Estimates for ideal, clean interfaces

surrogate r2SCAN+rVV10 predicts that Fm-3m GeTe(100) on P21/c TlAsS2(001) has a work of separation (WoS) of 0.35 J m-2.

surrogate r2SCAN+rVV10 gives TaN(10-10) [P-62m] with a RuAl(100) [Pm-3m] overlayer a work of separation (WoS) of 5.67 J m-2.

surrogate r2SCAN+rVV10 predicts that CoAl(110) bonded to Mo-terminated SrMoO3(001) (cubic perovskite structure) (remark: this method has passed no lab check, and failed one on pairs that react) has an interfacial cleavage energy of 2.22 J m-2.

surrogate r2SCAN+rVV10 gives Pm-3m TiRu(100) on C2/c GdNbO4(110) (remark: this method failed a lab check: work of separation) a work of separation (WoS) of 2.35 J m-2.